Values estimated by a neural network for possibly hypothetical materials (not simulated directly):

* film of Ag3Sb on silicon(111): ML-r²SCAN areal energy density of the interface 0.56 J/m2
* Ag5LaBa2S6 (C2/m), substitutional Po on the S site (Po_S), under the most favorable growth conditions for the defect: ML-r2SCAN with HSE06 band edges (remark: further charges may be stable) E_form (EF at midgap) 1.72 eV
* orthorhombic magnesium silicon nitride (100) with a tetragonal MnIr(112) overlayer: ML-r2SCAN+rVV10 with HSE06 band edges (remark: this method failed a lab check) n-SBH 3.33 eV
* AuV23Cd8Te32 (P-42m): ML-r2SCAN+rVV10 G-modulus 17.9 GPa
* Zn10ZrMg (Cmcm): ML-r²SCAN ωp 4.15 eV
* Ni7Ba (Fm-3m), (331) surface: ML-r²SCAN E_surf 0.90 J/m2
* LiNa2K3P18 (P1): ML-r²SCAN G-modulus 6.7 GPa
* Al3ScSe6 (P-31c): an ML model of an optimally tuned hybrid with spin-orbit coupling estimated band gap 3.44 eV
* Pm-3m BaSnO3(100) on Pa-3 MgSe2(100): ML-r2SCAN+rVV10 with HSE06 band edges valence band offset Ev(BaSnO3) − Ev(MgSe2) -1.98 eV
* MgLaBaAsO6 (P42/mmc): ML-r²SCAN estimated band gap 3.48 eV
* NbIn5Al (Cmcm), (110) surface: ML-r²SCAN work function Φ 4.09 eV
* ordered In0.25Ga0.75Te (Pnma), (101) surface: ML-r2SCAN+rVV10 IP 5.04 eV
* CaAgSF (Ibam): ML-r2SCAN+rVV10 bulk modulus B0 72 GPa
* LiNiGeO4 (Imma): ML-r2SCAN+U bulk modulus B0 150 GPa
* CuRa2Ge2O7 (P-421m): ML-HSE06, on the structure from r2SCAN+U high-frequency dielectric constant ε∞ 3.12
* chalcopyrite magnesium germanium phosphide (101) grown on cubic magnesium sulfide (100): ML-r2SCAN+rVV10 with HSE06 band edges valence band offset Ev(MgGeP2) − Ev(MgS) 1.33 eV
* Pa2PdTe4 (P-3m1), (10-11) surface: ML-r2SCAN+rVV10 work function Φ 4.66 eV
* Mg4PdPTa2 (P2/m): ML-r2SCAN+rVV10 estimated band gap 0.00 eV
* PbCo2ZnBa4O12 (P212121): ML-r2SCAN and HSE06 ε(0) 19.7
* WHf3O8 (P1), V_O migration, ion charge: -2, path: the easiest: ML-HSE06 on a learned potential's paths migration energy ΔEm 1.04 eV
* In3P6N13 (R3m): ML-r²SCAN (remark: without LO-TO splitting) highest Γ-point phonon frequency 1275 cm⁻¹
* CrSiSe2F (P4/mmm): ML-r2SCAN, from the Fermi surface directionally averaged Drude plasma energy 4.20 eV
* Ga2Zn2MnP4 (P-421m): ML-r2SCAN+rVV10 effective mass (holes) 0.75 m₀
* InTiHf2C (P4/mmm), (101) surface: ML-r²SCAN r²SCAN ΔE_ads(O) -3.26 eV